Ge₄VZn (R-3m, #166) by ML-DFT (r2SCAN) → bare Drude plasma energy 3.45 eV
Al₄Au₃CrLa₂ (P-4m2, #115) by ML-DFT (r2SCAN) → bare Drude plasma energy 3.56 eV